Rough figures, taken from calculations and perturbed at random

## fluorite-type calcium fluoride, migration of the Pt interstitial, 2+ charge state
approximate HSE results
3D migration barrier: 1.85 eV

## IGZO (space group No. 10), Ga–Mg defect pair (GaZn–MgZn), chemically ordered alloy
approximate HSE results
association energy (energy cost of separating the pair) for EF = Ev + Eg/2: -0.09 eV

## baddeleyite (zirconia), F–H defect pair (F_O–Hᵢ)
approximate HSE results
association energy (energy cost of separating the pair) for F_O⁺ + Hᵢ⁺ -> (F_O-Hᵢ)²⁺: 0.49 eV

## zincblende zinc telluride, migration of the S interstitial, 2- charge state
approximate r²SCAN results
3D migration barrier: 0.93 eV

## 4H-silicon carbide (space group No. 186), B on the C site (BC)
approximate HSE results
ε(0/+) − Ev: 0.2 eV

## beta-silicon nitride, Hf–Hf defect pair (HfSi–HfSi)
approximate HSE results
remark: some electrons of Hf_Si–Hf_Si(-3) may be the host's own; some electrons of Hf_Si(-2) may be the host's own
association energy (energy cost of separating the pair) for n-type limit, EF = Ec: -0.23 eV

## alpha-quartz germanium dioxide, Hf–P defect pair (HfGe–PGe)
approximate HSE results
remark: the host may rearrange around Hf_Ge–P_Ge(-1)
Ec − ε(−/+): 0.36 eV

## beta-gallium oxide (space group No. 12), Sn–Zn defect pair (SnGa–ZnGa)
approximate HSE results
association energy (energy cost of separating the pair) for neutral pair from neutral constituents: 3.72 eV

## hafnium oxide (space group No. 29), N–Ti defect pair (NO–TiHf)
approximate HSE results
remark: some electrons of N_O–Ti_Hf(-6) may be the host's own; N_O–Ti_Hf(-6) may not be converged
ε(6−/5−) − Ev: 6.13 eV

## HfSiO4 (space group I41/amd), Zn migration by the interstitial mechanism, zircon-type, charge 0
approximate HSE results
barrier to migration in the [0 0 1] direction: 0.33 eV

## C (space group Fd-3m), As on C's site next to O on C's site
approximate HSE results
remark: As_C–O_C(0) has rearranged away from the named sites
association energy (energy cost of separating the pair) for EF = Ev + Eg/2: 2.39 eV

## diamond cubic Si (space group Fd-3m), Au on Si's site next to interstitial H
approximate HSE results
association energy (energy cost of separating the pair) for Au_Si⁰ + Hᵢ⁻ -> (Au_Si-Hᵢ)⁻: 1.44 eV

## wurtzite aluminum nitride, Zr–vacancy defect pair (ZrAl–VN)
approximate HSE results
Ec − ε(+/2+): 2.78 eV

## tetragonal SrTiO3 (space group I4/mcm), Al on Ti's site next to a vacancy of Sr
approximate HSE results
remark: sensitive to the host's soft mode; the perfect host can distort, which the reference lacks
association energy (energy cost of separating the pair) for Al_Ti⁻ + V_Sr²⁻ -> (Al_Ti-V_Sr)³⁻: -0.25 eV

## WSe2 (space group P63/mmc), Au migration by the interstitial mechanism, bulk 2H, charge +1
approximate HSE results
remark: r2SCAN's barrier changed by -0.12 eV from the smaller supercell to the larger, so it may not be converged in the cell's size
E_mig within the (0 0 1) plane: 0.21 eV

## alpha-quartz silica (space group No. 154), Hf–Cu defect pair (Hf_Si–Cuᵢ)
approximate HSE results
ε(+/2+) − Ev: 0.68 eV

## zincblende boron arsenide, migration of the La interstitial, 3+ charge state
approximate r²SCAN results
remark: r2SCAN's barrier changed by -0.31 eV from the smaller supercell to the larger, so it may not be converged in the cell's size; The final single points moved r2SCAN's barrier by +0.19 eV, so it depends on the k-points, or on which electronic state a run finds
3D migration barrier: 2.02 eV

## cubic scandium oxide (space group No. 206), Mg–Si defect pair (MgSc–SiSc)
approximate HSE results
association energy (energy cost of separating the pair) for neutral pair from neutral constituents: 5.25 eV

## α-alumina, Ca–vacancy defect pair (CaAl–VO)
approximate HSE results
association energy (energy cost of separating the pair) for Ca_Al⁻ + V_O⁰ -> (Ca_Al-V_O)⁻: 0.94 eV

## hexagonal boron nitride, B–Be defect pair (BN–BeB)
approximate HSE results
association energy (energy cost of separating the pair) for B_N⁻ + Be_B⁻ -> (B_N-Be_B)²⁻: -1.24 eV

## wurtzite zinc oxide, Na–vacancy defect pair (NaZn–VO)
approximate HSE results
remark: a level of Na_Zn may be missing
association energy (energy cost of separating the pair) for Na_Zn⁻ + V_O⁰ -> (Na_Zn-V_O)⁻: 0.08 eV

## zincblende gallium arsenide (space group No. 216), Si–Si defect pair (SiGa–SiGa)
approximate HSE results
association energy (energy cost of separating the pair) for neutral pair from neutral constituents: -0.24 eV

## wurtzite gallium nitride (space group No. 186), Fe–Sn defect pair (FeGa–SnGa)
approximate HSE results
association energy (energy cost of separating the pair) for Fe_Ga⁻ + Sn_Ga⁺ -> (Fe_Ga-Sn_Ga)⁰: 0.73 eV

## zincblende SiGe (space group No. 216), H–O defect pair (Hᵢ–Oᵢ), chemically ordered alloy
approximate HSE results
ε(−/+) − Ev: 0.84 eV